{"compound": "amorphous Al0.7B0.3N deposited on GaN", "method": "ML-r²SCAN with hybrid band edges", "remark": "a learned potential made the glass; this method failed a lab check", "conduction band discontinuity ΔEc (positive if higher in the insulator) [eV]": 1.6}